Estimated by a model fitted to DFT

ML-estimated HSE06 run on InGaZnO4 [P2/m], substitutional Nb on the In sublattice beside Al in place of one Ga atom, an ordered alloy finished: complex binding energy with E_F at the conduction band's bottom = 0.04 eV
ML-HSE06 run on α-quartz SiO2, F interstitial paired with interstitial Na finished: binding energy (positive if they attract) (between neutral defects) = 6.76 eV
surrogate HSE06 run on polar orthorhombic HfO2 [Pca21], one P atom in place of a host O atom next to an extra Cr atom between lattice sites finished: binding energy (positive if they attract) (P_O(0) + Cr_i(+2) → P_O–Cr_i(+2)) = 1.4 eV
ML-predicted HSE06 run on In0.5Ga0.5As, with In and Ga in alternate (001) planes (the real alloy is mostly random), nearest-neighbour configuration of La substituting for In and the F_As substitutional defect finished: binding energy associated with F_As(+2) + La_In(0) → F_As–La_In(+2) = 0.74 eV